* LiPd2Si in I4/mmm, #139, (103) facet: ML-r2SCAN+rVV10 surface energy 1.40 J/m2
* Y2Ni3PdP4 in P-4m2, #115, (001) facet: ML-r2SCAN surface energy 1.38 J/m2